Estimates for ideal, clean interfaces

At the ML-estimated r2SCAN+rVV10 level, P42/mnm MoO2(101) on P63/mmc Nb2AlC(0001) shows an ideal work of separation (W_sep) of 3.9 J/m^2.
At the ML-estimated r2SCAN+rVV10 level, Fm-3m LaSe(100) on Pna21 ZnCl2(010) (remark: this method failed a lab check: work of separation) shows an ideal work of separation (W_sep) of 1.2 J/m^2.
According to ML-estimated r2SCAN+rVV10, a film of tantalum nitride (112̄0) [P6̄2m] on tetragonal iron palladium (001) has an ideal work of separation (W_sep) of 4.2 J/m^2.
According to ML-estimated r2SCAN+rVV10, a film of cubic terbium arsenide (100) on cubic sodium(110) has an ideal work of separation (W_sep) of 0.8 J/m^2.
At the ML-estimated r2SCAN+rVV10 level, La(111) on Mo2C(111) (ζ-Fe2N structure) (remark: this method has passed no lab check, and failed one on pairs that react) shows a separation work of 3.1 J/m^2.
According to ML-estimated r2SCAN+rVV10, a film of cubic palladium diantimonide (110) on cubic LaRu₂(110) has an ideal work of separation (W_sep) of 2.8 J/m^2.
At the ML-estimated r2SCAN+rVV10 level, a film of cubic PtAl(110) on hexagonal tantalum disilicide (101̄0) shows an ideal work of separation (W_sep) of 4.2 J/m^2.
According to ML-estimated r2SCAN+rVV10, a film of tetragonal Ta₂Se(001) on tetragonal silver indium telluride (001) (remark: this method failed a lab check: work of separation) has an ideal work of separation (W_sep) of 0.3 J/m^2.
According to ML-estimated r2SCAN+rVV10, a film of cubic YPt₂(110) on rhombohedral Ca₂PI(101̄4) (remark: this method failed a lab check: work of separation) has an ideal work of separation (W_sep) of 1.6 J/m^2.
At the ML-estimated r2SCAN+rVV10 level, a film of cubic LaCd(110) on cubic zirconium nitride (100) shows an ideal work of separation (W_sep) of 1.8 J/m^2.
According to ML-estimated r2SCAN+rVV10, a film of cubic boron arsenide (110) on rhombohedral Ba₂PCl(0001) has an ideal work of separation (W_sep) of 0.6 J/m^2.
According to ML-estimated r2SCAN+rVV10, a film of tetragonal zirconium monosulfide (001) on cubic YbIn(100) has an ideal work of separation (W_sep) of 1.4 J/m^2.